{"formula": "monolayer tin disulfide supported on zirconium carbide (100)", "xc": "ML-r²SCAN+rVV10 with HSE06 band edges", "remark": "this method failed a lab check", "barrier height ΦBn [eV]": 0.1}
{"formula": "Na3VO4", "sg": "Pnma", "xc": "ML-r²SCAN", "estimated band gap [eV]": 4.5}
{"formula": "PbZr₀.₂₅Hf₀.₇₅O₃/BaZr₀.₂₅Ti₀.₇₅O₃ interface, coherently strained to (001)-oriented SrZrO₃", "xc": "an ML model of a dielectric-dependent hybrid + spin-orbit coupling", "remark": "this method failed a lab check", "conduction-band offset (second layer minus the first layer) [eV]": -0.7}
{"formula": "Al₀.₅₆₂₅Ga₀.₄₃₇₅As₀.₃₇₅Sb₀.₆₂₅/In₀.₆₈₇₅Al₀.₁₂₅Ga₀.₁₈₇₅P interface, coherently strained to (001)-oriented GaAs", "xc": "ML-HSE06 + spin-orbit coupling", "remark": "this method failed a lab check", "valence-band offset (first layer minus the second layer) [eV]": 1.0}